Estimates, from a fitted model

For each compound: ML-estimated average atomic volume [Å³/atom]; ML-estimated ΔH_f [eV/atom]; ML-estimated Debye temperature Θ_D [K]; ML-estimated coefficient of thermal conductivity [W/(cm K)]; ML-estimated highest phonon frequency [meV]
Ba7In2S6Cl8 | 28.5, -2.32, 212, 0.0078, 41
TbVC2 | 12.45, -0.57, 563, 0.157, 96
Tl2CuF4 (P4/mmm, no. 123) | 17.17, -1.84, 185, 0.0098, 60
AsBaF7 | 14.05, -2.98, 275, 0.0167, 87
Na2IrF6 | 13.23, -2.31, 279, 0.0230, 75
Ce2CdSe2S2 (P4_2/nmc, no. 137) | 26.7, -1.91, 225, 0.0155, 35
Yb2Pb0.25Sb0.75Au2 | 23.3, -0.84, 158, 0.122, 20
Li2Nd5Sn7 | 26.4, -0.77, 242, 0.093, 31
Si6H5DyO8 | 13.70, -2.00, 391, 0.0319, 280
Gd3TiSb5 | 25.2, -1.01, 234, 0.084, 27
MgCuC4Se4N4 | 21.3, 0.14, 184, 0.0219, 270
GdTlCo | 21.1, -0.29, 208, 0.081, 26
Ba4Mn2CoO9 | 14.72, -2.55, 342, 0.0132, 87
Y3Si3O10H | 11.93, -3.39, 576, 0.0350, 190
LaAgSeO | 19.79, -2.19, 253, 0.0176, 51
YbAgPd | 19.89, -0.58, 191, 0.414, 22